Neural-network predictions for real and hypothetical materials:

* Cu (111) contact on WS2 (0001): ML-r2SCAN+rVV10 with HSE06 band edges (remark: this method failed a lab check) Schottky barrier height for electrons 0.56 eV